Crystal, Symmetry, Theory, Static dielectric constant ε0
Ca1 Cr1 Mn1 O6, P312, ML-r2SCAN+U and HSE06, 17.5
Ag2 Cl6 Ir1 Rb1, R-3, ML-r2SCAN and r2SCAN+rVV10, 5.93
As1 F10 Nb1, P-1, ML-r2SCAN and r2SCAN+rVV10, 4.71
Cs1 Mg4 Sb1 Te3, P-3m1, ML-r2SCAN and HSE06, 9.5
Ba2Ag2Bi2S7, P21, ML-r²SCAN, 22.7
Al1 Bi2 Fe1 O6, Cm, ML-r2SCAN+U and HSE06, 34.3
Ba1 La1 Na1 O5 Si1, Ima2, ML-r2SCAN and HSE06, 14.7
Ca3 Sb4 Y2, Cc, ML-r2SCAN and r2SCAN+rVV10, 23.8
Ge2 O5 Sr1, Cm, ML-HSE, 13.9
Al2 Ge2 O8 Sr1, P-3, ML-r²SCAN, 6.8
K2Na2MgTe2S, P-1, ML-r2SCAN and r2SCAN+rVV10, 7.9
Gd1 La3 Ni4 O18, Cc, ML-r2SCAN and HSE06, 14.2
Cu3 Hg1 O12 Sn4, Im-3, ML-r2SCAN and HSE06, 19.3
C2H14F2Fe2N2O10Se2, P-1, ML-r2SCAN+U+rVV10 and HSE06, 6.24
dipotassium sulfide (K2S), Fm-3m, ML-r²SCAN, 5.52
Bi1 Li3 O3, R-3, ML-r²SCAN, 12.0
GeSr2O4, P42/mbc, ML-r²SCAN, 13.6
Th4S3O3F4, P-1, ML-r²SCAN, 19.3
YN, P63/mmc, ML-r²SCAN, 21.7
As1 O5 U1, C2/c, ML-r2SCAN+U and HSE06, 10.0
Ca3 P6 Si4, P21/m, ML-r²SCAN, 15.1
Tl2TiF6, P-3m1, ML-r²SCAN, 23.4
Ga1 Na1, Fm-3m, ML-HSE, 24.6
Co2 Cs2 Mo3 O12, P212121, ML-PBEsol+U, 8.0
Hf2 O10 Se2 Si1 Y4, P-1, ML-r²SCAN, 19.4
Ba1 O6 Pt2 Sr1, P31m, ML-r²SCAN, 12.3
F8 Fe1 Li3, P1, ML-PBEsol+U, 7.9
Cl6 K2 S1, Fm-3m, ML-r2SCAN and r2SCAN+rVV10, 7.8
Ce1 Ge1 I2 La1, P3m1, ML-r2SCAN+rVV10 and HSE06, 19.3
Al2 As4 Be1 Si1, I-42m, ML-r2SCANh, 10.2
Ra2Al6O11, P2/c, ML-r2SCAN+rVV10, 10.6
O7 S2 Y2, P1, ML-r²SCAN, 10.7